Source of all values: a machine-learned model estimating the named method's output, not calculations or measurements. Some random noise has been added.

The surrogate HSE06 result for the neutral-state binding energy of a defect pair in zircon, ZrSiO4 with As at a site normally held by Si next to the Mn_Si substitutional defect is 4.72 eV.
What does surrogate HSE06 give for the binding energy of a complex of As substituting for O and interstitial Pt at nearest-neighbour separation in SiO2 (P3221) (remark: all defects neutral)? about 4.87 eV.
In surrogate HSE06, the pairwise binding energy associated with the nearest-neighbour configuration of Cl on a host lattice site and one Cl atom in an interstitial position in diamond (remark: all defects neutral) is 3.9 eV.
Going by surrogate HSE06, the association energy (energy released on pairing, with all species neutral) for a single As vacancy in the first coordination shell of Ni on the Ga sublattice in GaAs should be about 0.9 eV.
Surrogate HSE06 puts the neutral binding energy (referenced to the two isolated neutral defects, positive if pairing is favoured) for Cu2O (Pn-3m) containing interstitial Al and an extra B atom between lattice sites as nearest neighbours at 1.6 eV.
The short answer is that the surrogate HSE06 pairing energy (isolated neutral defects minus neutral pair, positive if bound) for β-Si3N4 containing Fe substituting for Si and the Pd interstitial as nearest neighbours is about 4.7 eV.
For Cl on the O sublattice and the Al monovacancy in adjacent positions in the rhombohedral LaAlO3 lattice, surrogate HSE06 gives the pairing energy (isolated neutral defects minus neutral pair, positive if bound) as 6.0 eV.
